Properties predicted by machine learning for known or invented materials (not calculations)

Calculations on tin silicon magnesium indium oxide glass (Sn0.53Si0.23Mg0.15In0.09O1.805) with ML-r2SCAN with HSE06's shift (remark: a learned potential made the glass; this method failed a lab check) yield an estimated Tauc band gap of 3.03 eV.
With ML-r2SCAN+rVV10 with HSE06 band edges, we obtain for Pt(111) on MgCO3(10−14) (calcite structure) a barrier height Φ_Bn of 3.73 eV.
With ML-r2SCAN+rVV10, we obtain for double-layer LuOCl (remark: this method failed a lab check) a reversible work of separation per unit interface area of 0.295 J/m^2.
With ML-r2SCAN+U, we obtain for NiIrTeO6 (space group P-31c) a plasma frequency of 1.05 eV.
Calculations on Na2HoPaBr5F4 (space group C2/m) with ML-HSE06 (remark: 4f levels left out) yield an estimated band gap E_g of 3.46 eV.
With ML-r2SCAN+rVV10, we obtain for Ba4Bi9As2P (space group P21) a formation enthalpy of -0.63 eV per atom.
With ML-r²SCAN, we obtain for Si6Ta12O (01-11) (space group R-3m) an E_vac − E_F of 4.03 eV.
With ML-r2SCAN with HSE06 band edges, we obtain for an Er5Si3 contact on Ge (110) (remark: this method failed a lab check; 4f levels left out) a barrier height Φ_Bn of 0.50 eV.
Calculations on Li2IrTe4 (11-1) (space group C2/m) with ML-r2SCAN+rVV10 yield a surface formation energy of 0.39 J/m^2.
Calculations on Zr2CrFe3Cu2Ir2Pd2 (space group P1) with ML-r²SCAN yield an estimated band gap E_g of 0.00 eV.
With ML-r²SCAN, we obtain for MgSiAsP (space group I212121) an ε_s of 10.5.
Calculations on rhombohedral Sb2Te3 (0001) with a tetragonal Ca4As2O (001) overlayer with ML-r2SCAN+rVV10 (remark: this method failed a lab check) yield a work of separation (WoS) of 0.47 J/m^2.